Surrogate-model predictions

At the ML-predicted DFT-HSE06 level, a nearest-neighbor Sn(Al)–Fe(Al) pair in wurtzite aluminum nitride [P6₃mc, #186] shows a binding energy (positive if they attract) (Fe_Al(-1) + Sn_Al(+1) → Fe_Al–Sn_Al(0)) of 0.65 eV.